formula; space group; method; valence-band separation Ev1 − Ev2 [eV]
Bi4O5Br2; P21/c; ML-r²SCAN; 0.001
Sr3TiPbO7; P-1, No. 2; ML-r²SCAN; 0.013
Cs3FeCd2Pb2; Pm, No. 6; ML-r²SCAN; 0.202
AlGaI2Cl; Pm, No. 6; ML-r2SCAN+rVV10; 0.586
Ba3B6O11F2; P21; ML-r²SCAN; 0.000
CaSb4Se7; P2_1/m, No. 11; ML-r2SCAN+rVV10; 0.076
C20H32F9Rb3P4; P1, No. 1; ML-r2SCAN+rVV10; 0.082
CsScGeSe3; P2_1/m, No. 11; ML-r2SCAN+rVV10; 0.535
Si15O8N14; Pc, No. 7; ML-r²SCAN; 0.508
Sr12Sb3As2N3; P2_1/c, No. 14; ML-r2SCAN+rVV10; 0.001
YInSe3; Pm, No. 6; ML-r2SCAN+rVV10; 0.159
Rb2CeBr6; Fm-3m, No. 225; ML-r2SCAN+rVV10; 0.000
YSc2IO8; Cmmm, No. 65; ML-r²SCAN; 0.236
K3Sr2BiO6; C2/m, No. 12; ML-r²SCAN; 0.006
GdHfAsO6; P-31c, No. 163; ML-r²SCAN; 0.005
C21H36O8; P1, No. 1; ML-r²SCAN; 0.146
MgIn3SnP5; C222_1, No. 20; ML-r2SCAN+rVV10; 0.002
tetragonal ZrF4; -; ML-r²SCAN; 0.003
CaAlH4Br; C2/m, No. 12; ML-r²SCAN; 0.385
FrGaSe2; C2/c, No. 15; ML-r2SCAN+rVV10; 0.006
AlH24C11N2Cl2; Cmmm, No. 65; ML-r2SCAN+rVV10; 0.160
C12H32Au2Br8N2O6; P-1; ML-r2SCAN+rVV10; 0.022
GaOF; P3m1, No. 156; ML-r2SCAN+rVV10; 0.052
Cs2Ag2SrCl6; C2/m, No. 12; ML-r2SCAN+rVV10; 0.017
MgScGaS4; Imma, No. 74; ML-r²SCAN; 0.003
Fr3CsI2O; Pmmm, No. 47; ML-r2SCAN+rVV10; 0.005
Sr5PbTe6; C2/m, No. 12; ML-r2SCAN+rVV10; 0.008
GeSiSb2As2; P21; ML-r²SCAN; 0.128
Sc2MoO6; P4_2/mnm, No. 136; ML-r²SCAN; 0.276
Cs2CuBr2F2; Pmm2, No. 25; ML-r2SCAN+rVV10; 0.278
BaSr7H32Br21N8Cl3; Pnma, No. 62; ML-r2SCAN+rVV10; 0.000
CuGeAsS; R3m; ML-r²SCAN; 0.000